ML-DFT-r2SCAN predicts that MnPtMg$_4$ in C2/m, No. 12 has a ΔH$_f$ of -0.35 eV per atom.

ML-r²SCAN+rVV10 gives TaP(103) (I4$_1$md) grown on K$_2$Te(110) (Fm-3m), lattice match 3 (remark: this method failed a lab check) a work of separation (WoS) of 0.69 J m⁻².

ML-DFT-HSE06 predicts that Nd$_4$Si$_2$O$_7$Te$_2$S in I4$_1$/amd, No. 141 (remark: 4f levels left out) has an estimated bandgap of 2.81 eV.

ML-r²SCAN+rVV10 gives TlAsO$_2$ in Pbcm, No. 57 an estimated bandgap of 2.71 eV.

ML-HSE06 with spin–orbit coupling predicts that Ge0.875Sn0.125/Si0.5625Ge0.4375 on Si0.625Ge0.375(001) (remark: this method failed a lab check) has a barrier height for holes going from the first layer to the second layer of 0.86 eV.

ML-DFT-r2SCAN predicts that non-crystalline (SiO$_2$)$_{0.647}$(La$_2$O$_3$)$_{0.156}$(TiO$_2$)$_{0.197}$ (remark: a learned potential made the glass) has an estimated electronic band gap taking tail states into account of 3.46 eV.

ML-r²SCAN+rVV10 predicts that a neutral Rh vacancy defect in RhVS$_3$ in P3, No. 143 (Rh-rich conditions) has an E$_{form}$ of 1.38 eV.

an ML model of a dielectric-dependent hybrid with spin–orbit coupling predicts that β-Al0.25In0.5Ga1.25O3/β-Al1.25In0.5Ga0.25O3 on β-AlGaO3(010) (remark: this method failed a lab check) has a barrier height for holes going from the first layer to the second layer of 0.31 eV.

ML-DFT-r2SCAN gives a Ti$_6$MoAs$_7$(10-11) slab in P-62m, No. 189 a surface formation energy of 1.38 J m⁻².

ML-r²SCAN+rVV10 with HSE06 band edges predicts that the Ca$_3$AsN(100) (Pnma)/SrZn$_2$P$_2$(0001) (P-3m1) interface has a barrier height for holes going from the film to the substrate of 0.27 eV.

ML-r²SCAN+rVV10 predicts that amorphous Co71P25Y4 oxide (remark: a learned potential made the glass) has a mass density ρ$_m$ of 4.41 g/cc.

ML-r²SCAN+rVV10 gives Ba2ScSb2 in Ibam an estimated bandgap of 0.00 eV.

ML-DFT-r2SCAN gives a neutral P vacancy in Ca3(BO3)P in P63/mmc (P-rich) an E$_{form}$ of 4.89 eV.

ML-r²SCAN, quasi-harmonic to first order gives Zn$_2$Si$_3$O$_8$ in P4$_3$32, No. 212 a r²SCAN orientation-averaged coefficient of linear thermal expansion at 300 K of 4.3 10⁻⁶/K.

ML-r²SCAN+rVV10 predicts that the 1L-antimonene/Mg(0001) interface has an unrelaxed work of adhesion of 0.48 J m⁻².

ML-r²SCAN+rVV10 predicts that the (001) surface plane of SnCuYS3 in P2_1/m, no. 11 has a surface formation energy of 0.37 J m⁻².

ML-r²SCAN+rVV10 predicts that Cs3InCl6 in P42/m has a ΔH$_f$ of -2.07 eV per atom.

ML-HSE06 with spin–orbit coupling predicts that Zn$_{0.625}$Mg$_{0.375}$O/Mg$_{0.25}$Cd$_{0.0625}$Zn$_{0.6875}$O on In$_{0.375}$Al$_{0.625}$N(0001) (remark: this method failed a lab check) has a barrier height for electrons going from the first layer to the second layer of -0.35 eV.

ML-r²SCAN on a learned potential's paths gives migration of the Au vacancy in Au$_2$MgSiS$_4$ in Pmn2$_1$, No. 31 (ion charge: 1, path: the easiest) a migration energy of 0.57 eV.

ML-DFT-HSE06 predicts that a native Sc interstitial in In$_3$ScO$_6$ in Ia-3, No. 206 (remark: further charges may be stable) has a charge-state transition level (+/0) referenced to the VBM of 3.31 eV.

an ML model of an optimally tuned hybrid with spin-orbit coupling predicts that Zn$_7$O$_6$Se in P6$_3$, No. 173 has an estimated bandgap of 2.79 eV.

ML-r²SCAN+rVV10 with HSE06 band edges predicts that ScAuSn(110) (F-43m) contacted by SrPd$_2$(110) (Fd-3m) (remark: this method failed a lab check) has an n-type Schottky barrier height of 0.35 eV.

ML-DFT-r2SCAN gives the a-SiO$_2$/a-HfO$_2$ heterostructure with a ternary oxide interlayer of 50 cation% Bi and 50 cation% La (remark: a learned potential made the glass; this method failed a lab check; the HfO2 is largely crystalline) a gate threshold voltage shift of -0.713 V.

ML-r²SCAN+rVV10 with HSE06 band edges gives Li$_2$CN$_2$(101) (I4/mmm) contacted by ZrW$_2$(111) (Fd-3m) (remark: this method failed a lab check) an n-type Schottky barrier height of 2.00 eV.

ML-HSE06 with spin–orbit coupling predicts that InP/CdTe$_{0.125}$S$_{0.875}$ on InP(001) (remark: this method failed a lab check) has a barrier height for electrons going from the first layer to the second layer of -0.19 eV.

ML-DFT-r2SCAN gives BaMgCdTe$_3$ in Cmcm, No. 63 a G-modulus of 13.9 GPa.

an ML model of a dielectric-dependent hybrid with spin–orbit coupling gives SrHfO$_3$/KTaO$_3$ on KNb$_{0.5}$Sb$_{0.5}$O$_3$(001) (remark: this method failed a lab check) a barrier height for holes going from the first layer to the second layer of -0.14 eV.

ML-DFT-r2SCAN predicts that CaNi$_3$O$_4$ in P-43m, No. 215 has a hole effective mass of 2.54 mₑ.

ML-HSE06 with spin-orbit coupling where it matters, over all directions predicts that Hg$_2$CdMgS$_4$ in I-4, No. 82 (carriers: both) has an average electron effective mass of 0.163 mₑ.

ML-DFT-HSE06 predicts that PbMnO(ScO3) in Pnma has an electronic part of the relative permittivity (ε$_{el}$) of 5.23.

ML-r²SCAN with HSE06 band edges predicts that a C atom occupying an O lattice site in orthorhombic aluminum molybdate (under the most favorable growth conditions for the defect) (remark: further charges may be stable) has a defect formation energy at mid-gap of 5.30 eV.

ML-r²SCAN with HSE06's shift gives non-crystalline Al$_{35}$Te$_{65}$ (at.%) (remark: a learned potential made the glass; this method failed a lab check) an estimated Tauc-plot optical bandgap of 1.37 eV.